Estimated by a model fitted to DFT

Crystal	Symmetry	Case	Method	Remark	Result
β-Si3N4	-	Ca in place of one Si atom next to O on the N site	ML-predicted HSE06	shallow levels aren't counted	ε(+1/0) referenced to the valence band edge 0.64 eV
wurtzite GaN	P63mc	nearest-neighbor pair of a Ga interstitial and Y at a Ga site	estimated HSE06	shallow levels aren't counted	transition level for +1/-1 relative to the VBM 3.1 eV
diamond-cubic Ge	Fd-3m	complex of a P_Ge substitution and a Li atom at an interstitial site	ML-HSE06	shallow levels aren't counted	thermodynamic charge transition level (+2/0) from the valence band 0.55 eV
tetragonal SrTiO3	I4/mcm	Sb in place of one Ti atom paired with an extra, interstitial Fe atom	ML-estimated HSE06	shallow levels aren't counted	ε(+4/+3) − E_V 1.02 eV
monoclinic ZrO2	-	Nb on Zr's site next to Si on O's site	estimated HSE06	shallow levels aren't counted	transition level for +1/-1 relative to the VBM 3.01 eV
α-quartz SiO2	P3221	Zn on Si's site next to a vacancy of O	estimated HSE06	shallow levels aren't counted	thermodynamic +2/+1 level above the valence band 0.19 eV
α-Al2O3	-	Cu interstitial paired with a H atom at an interstitial site	ML-predicted HSE06	shallow levels aren't counted	ε(0/-2) above the valence band maximum 7.71 eV
cubic diamond (C)	-	complex of Al replacing a C atom and In at a C site	estimated HSE06	shallow levels aren't counted	(-1/-2) level measured from the valence band maximum 4.81 eV
hexagonal La2O3	-	substitutional S on the O sublattice paired with interstitial Cl	surrogate HSE06	shallow levels aren't counted	transition level above valence band (+7/+5) 0.95 eV
HfZrO4	Pc	Al_Zr-Ba_Zr complex, an ordered alloy	ML-estimated HSE06	shallow levels aren't counted	-1/-3 level, VBM-referenced 2.09 eV
quartz-type GeO2	-	Ti on the Ge sublattice adjacent to one Si atom in place of a host Ge atom	ML-estimated HSE06	shallow levels aren't counted	position of the +1/0 level above the VBM 0.42 eV
cubic BN	-	Be-on-B substitution and the Na-on-B substitution on neighbouring sites	ML-estimated HSE06	shallow levels aren't counted	-1/-2 level, VBM-referenced 2.25 eV
monoclinic HfO2	-	N substituting for O next to N in place of one O atom	ML-estimated HSE06	shallow levels aren't counted	E(+3/+2) − E_VBM 2.03 eV
wurtzite BeO	-	first-neighbour pair formed by Sb at a site normally held by Be and one Ga atom in place of a host Be atom	ML-estimated HSE06	shallow levels aren't counted	ε(0/-2) above the valence band maximum 7.49 eV
3C-SiC	-	Li_i interstitial beside interstitial hydrogen	ML-estimated HSE06	shallow levels aren't counted	+2/0 level, VBM-referenced 1.19 eV
β-Ga2O3	C2/m	Be_Ga-Ni_Ga complex	estimated HSE06	shallow levels aren't counted	ε(-1/-2) − E_V 1.99 eV